ZnIr2S4 (space group C2/m)
functional: ML-r2SCANh
ε(0): 21.1